Estimates for ideal, clean interfaces

surrogate r2SCAN+rVV10 run on Im-3m Ra(100) on P-421m AgYTe2(001) (remark: this method failed a lab check: work of separation) finished: work of separation = 0.79 J/m²